Within ML-r2SCAN shifted to the HSE06 gap, BaZnMoO₅ (C2/c, #15) is found to have an Abbe value of 15.4.
Within ML-r2SCAN+U+rVV10 shifted to the HSE06 gap, C₆H₂₀CuMnO₁₆ (P1̄, #2) is found to have a photon energy at which the direct absorption coefficient reaches 1 μm⁻¹ of 4.30 eV.
LaIn2Sn2Ru3 (C2/m) was studied in ML-r²SCAN, where its atomisation energy per atom including spin-orbit effects equals 4.42 eV per atom.
Hf₄C₃Sn (P6₃/mmc, #194) was studied in ML-r²SCAN, where its smallest intraband plasma frequency equals 3.32 eV.
BaAgAu (Ima2, #46) was studied in ML-r²SCAN, where its reflectance (λ = 650 nm) equals 54.3 %.
Mg2Pd3Au (P4mm) was studied in ML-r²SCAN, where its average sound velocity equals 2.32 km s⁻¹.
Within ML-r²SCAN, YMgGe2 (Pnma) is found to have an interband contribution to ε2 at 2 eV of 18.6.
Ca2InSn (P21/m) was studied in ML-r²SCAN, where its real dielectric function ε1(633 nm) equals 5.7.
Ni₃Cu₂Al₂ (C2/m, #12) was studied in ML-r²SCAN, where its imaginary part of the relative permittivity at 633 nm equals 14.6.
Zr₃Sc₄Fe₅Si₆Ir₃ (R3m, #160) was studied in ML-r²SCAN, where its maximum local spin magnetic moment μ_spin within a sphere equals 2.03 μ_B.
CdHf(BO3)2 (R-3) was studied in ML-r²SCAN, where its electron density-of-states effective mass equals 0.61 m_0.
Fe2OsAl4 (Imm2) was studied in ML-r²SCAN, where its ratio of absorption cross-section to particle volume for a small sphere suspended in water at wavelengths of 400 to 700 nm equals 14.0 μm²/μm³.
Tl3Cd9Ag2Cl23 (Cmcm) was studied in ML-HSE, where its predicted min. direct gap equals 3.83 eV.
Ba₃AsN (P6₃/mmc, #194) was studied in ML-r2SCAN+rVV10 and r2SCAN, where its average ħω_LO equals 27.6 meV.
Within ML-r2SCAN+rVV10, MgCd11Zn4S16 (R-3) (at 300 K) is found to have a wavenumber below which vibrational modes carry 90% of the heat current of 68.1 1/cm.
Pt₆ZnSi (P6̄m2, #187) was studied in ML-r²SCAN, where its average interband ε₂ between 800 and 2500 nm equals 39.8.
ZrPd12Y3 (P4/mmm) was studied in ML-r²SCAN, where its interband contribution to ε2 at 1 eV equals 6.0.
MgTi(CMn2)2 (Pbcn) was studied in ML-r²SCAN, where its FM stabilisation energy against the most favourable competing order equals -52 meV per magnetic atom.
Within ML-r²SCAN, RbPo₂Bi₂O₅F₅ (P3m1, #156) is found to have a valence band DOS mass of 3.57 m_0.
Within ML-r2SCAN shifted to the HSE06 gap, ordered LiTa₀.₅Nb₀.₅O₂ (P6̄m2, #187) is found to have an ordinary-ray index of refraction at a wavelength of 589 nm of 3.52.
AlVP15Pd54 (R-3m) was studied in ML-r²SCAN, where its interband contribution to ε2 at 3 eV equals 12.8.
Within ML-r²SCAN, Sc₂MnAlCo₃Ni₃ (P6̄2m, #189) is found to have an interband contribution to ε2 at 2 eV of 22.4.
Ba₃AlN₃ (P2₁/c, #14) was studied in ML-r2SCAN shifted to the HSE06 gap, where its refractive index n (λ = 589 nm) equals 2.82.
Ti5MoPt2 (I4/mmm) was studied in ML-r²SCAN, where its interband contribution to ε2 at 3 eV equals 16.2.
Within ML-r2SCAN+rVV10 shifted to the HSE06 gap, C₁₃H₁₃ClN₂O₂ (P2₁, #4) is found to have an Abbe value of 21.8.
Within ML-r²SCAN, Zr₂NiP₂ (P6₃/mmc, #194) is found to have an elastic stiffness C11 of 297 GPa.
microcline (KAlSi₃O₈) was studied in ML-r2SCAN shifted to the HSE06 gap, where its limiting efficiency of a 0.5-micrometre-thick solar cell based on the direct absorption spectrum equals 0.0 %.
Within ML-r²SCAN, BaAg₄Sb₂ (R3̄m, #166) is found to have an average sound velocity of 1.48 km s⁻¹.
Yb₃Pt₇ (C2/m, #12) was studied in ML-r²SCAN (remark: probably metallic, and in good metals electrons carry most of the heat), where its amorphous limit of the lattice thermal conductivity equals 0.605 W/(m K).
Ba₄YV₃O₁₂ (Cm, #8) was studied in ML-r2SCAN+U shifted to the HSE06 gap, where its RI (long-wavelength limit) equals 2.09.
Ca₃ZnMnO₆ (R3̄c, #167) was studied in ML-r2SCAN+U shifted to the HSE06 gap, where its refractive index n in the crystallographic c direction at λ = 589 nm equals 2.15.
ScPGe2Si (I4mm) was studied in ML-r²SCAN, where its θ_Debye equals 401 K.